Surrogate-model predictions

wurtzite GaN, Ge-on-Ga substitution adjacent to an extra Be atom between lattice sites by ML-HSE06 → binding energy of the pair in charge state +3 -1.04 eV
monoclinic ZrO2 [P21/c], complex of Al at a Zr site and an O interstitial by ML-HSE06 → neutral-state association energy 1.16 eV
diamond cubic Si [Fd-3m], Pd-on-Si substitution directly beside an extra Ni atom between lattice sites by ML-estimated HSE06 → neutral complex dissociation energy 0.5 eV
anatase TiO2, F at an interstitial site and Br occupying one O site on neighbouring sites by ML-predicted HSE06 → fixed-charge binding energy for Br_O(+3) + F_i(0) → Br_O–F_i(+3) 0.56 eV
4H-SiC [P63mc], O interstitial beside substitutional Au on the C sublattice by estimated HSE06 → binding energy (positive if they attract) (Au_C(0) + O_i(0) → Au_C–O_i(0)) 1.27 eV
bixbyite Y2O3, La_Y-Sc_Y pair by surrogate HSE06 → binding energy (positive if they attract) (between neutral defects) 0.11 eV
bixbyite In2O3, one Li atom in place of a host In atom with N substituting for O as its nearest neighbour by ML-predicted HSE06 → pair binding energy (Li_In(-1) + N_O(+4) → Li_In–N_O(+3)) 4.35 eV
alpha-Al2O3 [R-3c], complex of Li at an Al site and interstitial Mn by estimated HSE06 → pair binding energy for a Fermi level at the conduction band's bottom -0.42 eV
o-HfO2 [Pca21], Sc occupying one Hf site as a nearest neighbour of N on the O sublattice by ML-estimated HSE06 → reaction energy gain for N_O(-1) + Sc_Hf(-1) → N_O–Sc_Hf(-2) -0.37 eV
diamond-cubic Ge [Fd-3m], nearest-neighbor pair of Si at a Ge site and Lu in place of one Ge atom by ML-estimated HSE06 → binding energy (positive if they attract) (between neutral defects) 0.03 eV
beta-Ga2O3 [C2/m], As on O's site next to Mo on Ga's site by surrogate HSE06 → binding energy of the complex formed via As_O(+1) + Mo_Ga(+1) → As_O–Mo_Ga(+2) 0.73 eV
quartz-type GeO2, complex of substitutional cadmium on the germanium sublattice and a hafnium atom occupying a germanium site by ML-HSE06 → neutral binding energy 0.59 eV